A fitted model's guesses

| Crystal | Symmetry | Case | Theory | Change of the net moment by a vacancy [μB] |
|---|---|---|---|---|
| Zr5Ga24 | I-43m | V_Zr^0 | ML-r2SCAN meta-GGA | 0.00 |
| Ba5Mo3S11 | Aem2 | V_S^0 | ML-r2SCAN meta-GGA | 0.01 |
| Mg13Be11N12 | P1 | V_N^0 | ML-DFT (PBEsol) | 0.00 |
| Hf5Al2C3 | R-3m | V_Al^0 | ML-r2SCAN meta-GGA | 0.00 |
| Si16BC14N | I-42m | V_N^0 | ML-r2SCAN meta-GGA | 0.30 |
| YAgSn | P-62m | V_Y^0 | ML-r2SCAN meta-GGA | 0.00 |
| PbSnO3 | Pm-3m | neutral O vacancy | ML-r2SCAN meta-GGA | 0.00 |
| GaPdNi2 | I4/mmm | neutral Ni vacancy | ML-r2SCAN meta-GGA | -0.28 |
| Rb2Al2Te3 | Pnma | V_Te^0 | ML-r2SCAN+rVV10 | 0.00 |
| In4Au5 | I4/mmm | neutral In vacancy | ML-r2SCAN meta-GGA | 0.00 |
| Cu2SiO4 | Fddd | V_O^0 | ML-r2SCAN meta-GGA | 0.01 |
| ScLuSi | Fmmm | V_Sc^0 | ML-r2SCAN meta-GGA | -1.76 |
| Cs2Zn3Sn5 | Ibam | V_Sn^0 | ML-r2SCAN+rVV10 | 0.00 |
| Ca2SnO4 | I4/mmm | V_O^0 | ML-HSE06 hybrid DFT | 0.00 |
| Sr2TiGe2O8 | P4bm | V_O^0 | ML-r2SCAN meta-GGA | 0.00 |
| La3BiN | Pm-3m | neutral N vacancy | ML-r2SCAN+rVV10 | 0.00 |